Machine-learning estimates, not calculations

[ML-predicted DFT-HSE06] 4H-silicon carbide, vanadium substituting for C complexed with Ge substituting for Si: pair binding energy for neutral defects (isolated defects minus complex) = 0.2 eV
[surrogate HSE06] ceria (CeO2) (space group Fm-3m), extra, interstitial manganese atom beside lanthanum replacing a cerium atom (remark: shallow levels aren't counted): +3/+2 level, VBM-referenced = 1.55 eV
[estimated HSE06] orthorhombic Si2N2O, Cl_i-H_i pair: E_B (neutral) = 3.91 eV
[estimated HSE06] hexagonal La2O3, zinc replacing a lanthanum atom beside a beryllium atom occupying a lanthanum site (remark: shallow levels aren't counted): ε(0/-2) above the valence band maximum = 1.33 eV
[surrogate HSE06] GaP, Co on interstitial sites with charge +2, zinc-blende: activation energy for migration = 0.76 eV
[estimated r2SCAN] HfO2 (space group Pca21), vacancy-mediated Fe diffusion, polar orthorhombic, on Hf's site, paired with a vacancy of Hf, charge 0: diffusion barrier = 3 eV
[ML-predicted HSE06] α-quartz SiO2, magnesium atom occupying a silicon site paired with a Cu_i interstitial: binding energy of the +2 complex = 1.98 eV
[surrogate HSE06] wurtzite ZnO, Ga_O-Si_Zn pair (remark: shallow levels aren't counted): ε(+3/+1) measured down from the conduction band edge = 1.92 eV